BaOs4Sb12 (space group Im-3) | ML-r²SCAN | estimated VBM–CBM gap: 0.00 eV
As7CaMn7Ni8O40P (space group Pnma) | ML-r²SCAN+U | average electron effective mass: 0.85 m0
Cr5O30Se2Te3Zn10 (space group C2/m), at 300 K | ML-r²SCAN+U | isotopically pure lattice thermal conductivity: 5.6 W m-1 K-1
BeMg2Se4Sn (space group I-42m), vacant Mg site (VMg) | ML-HSE06 (remark: further charges may be stable) | charge-state transition level (−1/0) referenced to the VBM: 0.28 eV